formula	space group	case	functional	remark	result
HfTi4Sn3O16	Pc, #7	-	ML-HSE06, on the structure from r2SCAN	-	high-frequency dielectric constant (HSE06) 4.8
Ca3CrNb4O16	P2/m, #10	-	ML-r2SCAN+U	-	shear modulus of elasticity 49 GPa
Tc2PdPt8	C2/m, #12	-	ML-GGA-PBEsol	-	B_0 288 GPa
Ti2AsP3O14	C2	-	ML-r²SCAN	-	hole mass 5 m0
NbSi15Te16	Cm	-	ML-r²SCAN	-	estimated band-gap energy 0.1 eV
Sr0.5Ca0.5SnO3/Sr0.5Pb0.5ZrO3 on PbSn0.75Ti0.25O3(001)	-	-	an ML model of a dielectric-dependent hybrid with spin–orbit coupling	this method failed a lab check	CBO (Sr0.5Pb0.5ZrO3 − Sr0.5Ca0.5SnO3) 1.3 eV
ZrCu2Al	Fm-3m, #225	(331) surface plane	ML-r²SCAN	-	work function Φ 4.0 eV
Mg2SnMoO6	P1	-	ML-HSE	-	estimated band-gap energy 1.8 eV
MnNb6Ag3F21	Cm, #8	-	ML-r2SCAN+rVV10	without LO-TO splitting	highest Γ-point phonon frequency 619 1/cm
amorphous Si77Sn23 oxide	-	-	ML-r2SCAN+rVV10	a learned potential made the glass	ΔE_form -2.6 eV/atom
tantalum oxynitride (TaON)	C2/m, #12	S_N center, in the growth that favours it most	ML-r2SCAN with HSE06 band edges	further charges may be stable	formation energy for E_F in the middle of the band gap 0.9 eV
Mo(111)–single-layer SnSe2 interface	-	-	ML-r2SCAN+rVV10	-	work per unit area to rigidly separate the interface 6.5 J m-2
In2HfF11	Ibam	-	ML-HSE	-	estimated band-gap energy 2.3 eV
MnCo4C3	Cmcm, #63	-	ML-r²SCAN	-	estimated band-gap energy 0.0 eV
LiCd4AlAs4	P-42m	-	ML-r²SCAN	-	bare plasma frequency ω_pl 1.0 eV
HfTh3Te4O4	P-3	-	ML-HSE	-	estimated band-gap energy 1.0 eV